orthorhombic TaNiPd (space group No. 51); ML-r2SCAN+rVV10; estimated band gap with spin-orbit coupling 0.0 eV
orthorhombic Zr2BaPd (space group No. 38); ML-DFT (r2SCAN); estimated band gap with spin-orbit coupling 0.0 eV